Estimates, from a fitted model

# ML-estimated Young's modulus [GPa]; ML-estimated formation enthalpy per atom [eV/atom]; ML-estimated bulk modulus B [GPa]
Cu$_{0.41}$Zn$_{0.59}$SeO$_{3}$ 57 -1.15 43.5
Fe$_{1.6}$Ge$_{2.4}$N$_{0.86}$ 199 -0.14 153
CeCl3O8 27.9 -0.79 21.1
P2$_{1}$/c In$_{4}$H$_{12}$BrN$_{2}$ 21.7 -0.15 16.6
ReLi$_{5}$N$_{4}$ 101 -0.69 64
Ta$_{2}$HfO$_{7}$ 241 -3.28 174
Mg$_{2}$AsP$_{4}$ 83 -0.45 51
Hf0.55Si0.45C 253 -0.46 183
Ti$_{0.44}$Ta$_{0.456}$Zr$_{0.024}$V$_{0.08}$C 507 -0.86 283
FeBa 19.9 0.19 17.8
H$_{2}$O$_{2}$Sr 48.4 -2.01 31.8
CuAl$_{6}$Sm$_{6}$Sr$_{3}$S$_{22}$ 78 -1.91 60
Al$_{0.9}$Ge$_{0.1}$ 85 -0.05 76
TlCr$_{2}$B$_{2}$ 242 -0.15 148
Ta2Ti3C3N2 475 -1.24 289
SCr2 158 -0.50 115
Fm$\bar{3}$m W$_{0.99}$Mo$_{0.01}$N$_{0.98}$ 436 -0.24 395
AlZr$_{2}$N 244 -1.22 157
Pt$_{3}$Ir 235 0.06 289
Ce6Mn23 107 -0.15 82
Cu$_{3}$S$_{0.1386}$NO$_{0.2574}$ 75 0.11 113
Ni$_{2}$F$_{3}$ 116 -2.04 111
InLiGe 79 -0.28 52
TaSc$_{3}$O$_{7}$ 234 -3.68 171